Estimated by a model fitted to DFT

{"formula": "InGaZnO4", "sg": "P2/m", "case": "W on In's site next to W on In's site, an ordered alloy", "xc": "ML-predicted HSE06 hybrid DFT", "remark": "shallow levels aren't counted", "(+3/+2) thermodynamic transition level above the valence band edge [eV]": 2.42}
{"formula": "4H-silicon carbide", "sg": "P63mc, No. 186", "case": "Pd_C-Ge_C pair", "xc": "ML-estimated HSE06 hybrid DFT", "remark": "shallow levels aren't counted", "(+3/+2) thermodynamic transition level above the valence band edge [eV]": 0.01}
{"formula": "c-boron nitride", "case": "V_N-Lu_B pair", "xc": "surrogate HSE06 hybrid DFT", "remark": "shallow levels aren't counted", "(+1/0) thermodynamic transition level above the valence band edge [eV]": 3.61}
{"formula": "diamond cubic Si", "sg": "Fd-3m", "case": "interstitial F next to interstitial Ni", "xc": "ML-HSE06 hybrid DFT", "remark": "shallow levels aren't counted", "(+1/-1) thermodynamic transition level above the valence band edge [eV]": 0.73}
{"formula": "zinc-blende ZnS", "case": "C_S-Ag_Zn pair", "xc": "surrogate HSE06 hybrid DFT", "remark": "shallow levels aren't counted", "(+2/+1) thermodynamic transition level above the valence band edge [eV]": 0.12}
{"formula": "rutile tin dioxide", "sg": "P42/mnm, No. 136", "case": "Ti_Sn-Be_Sn pair", "xc": "estimated HSE06 hybrid DFT", "remark": "shallow levels aren't counted", "(+2/+1) thermodynamic transition level above the valence band edge [eV]": 0.26}
{"formula": "zinc blende gallium arsenide", "sg": "No. 216", "case": "pair made of Br replacing As and Mg replacing Ga", "xc": "surrogate HSE06 hybrid DFT", "remark": "shallow levels aren't counted", "(+1/-1) thermodynamic transition level above the valence band edge [eV]": 1.28}
{"formula": "wurtzite aluminum nitride", "sg": "P63mc, No. 186", "case": "Mo_Al-Mn_Al pair", "xc": "ML-predicted HSE06 hybrid DFT", "remark": "shallow levels aren't counted", "(0/-1) thermodynamic transition level above the valence band edge [eV]": 3.77}